compound, symmetry, functional, remark, result
S62Ge25Sb13 glass, -, ML-HSE06, a learned potential made the glass, estimated gap without tail states 2.74 eV
BaCa2Ag4Sn2Au20, P4/mmm, "ML-r2SCAN, quasi-harmonic to first order", -, mean linear thermal expansion at 300 K by r2SCAN 19.0 10⁻⁶/K
Ba2Bi2O5(10-1) with an Al(111) overlayer, -, ML-r2SCAN+rVV10 with HSE06 band edges, this method failed a lab check, electron barrier 0.39 eV
CaTiSiO5(100) with a MoC(10-10) overlayer, -, ML-r2SCAN+rVV10 with HSE06 band edges, this method failed a lab check, electron barrier 0.87 eV